Machine-learning estimates for possibly hypothetical materials (not first-principles results):

With ML-HSE06, we obtain for Ca3(BO3)As [P63/mmc] an electronic permittivity of 4.55.
With ML-r2SCAN+rVV10, we obtain for HfTa6CrRu5 [Cmmm] a bulk modulus of 254 GPa.